Throughout this document, values are a machine-learned model's estimates of what the named functional would produce, not calculations or measurements. Some random noise has been added.

Here the pair binding strength (energy by which the neutral pair lies below its separate neutral constituents) for the 1NN complex of one C atom adsorbed on the sheet with H at a site normally held by S in 1L MoS2 is given by estimated HSE06 as 2.5 eV.
In the estimated r2SCAN description of substitutional Te on the Si site in the interfacial region of Hf5Ge3/Si(110) (remark: an idealized interface), the segregation energy per atom (most stable interface position minus a position inside the semiconductor) is -2.43 eV.
As for a nearest-neighbor Co_La–Co_La pair in rhombohedral perovskite lanthanum aluminum oxide, the pairing energy for neutral pair from neutral constituents (positive = bound) with estimated HSE06 comes out at about 0.0 eV.
The predicted binding energy Eb (isolated defects minus complex) for neutral defects for a gold–gallium defect pair (Au_{i}–Ga_{Ge}) in zinc-blende Si0.5Ge0.5 (long-range-ordered alloy), using estimated HSE06, is 0.9 eV.
We consider the Rh2Sn (relaxed from COD 1522864)/Ge(001) heterointerface hosting Se occupying one Ge site (remark: an idealized interface), for which the estimated r2SCAN segregation energy (best interface site versus semiconductor bulk, negative values favour pile-up) is about -1.5 eV.
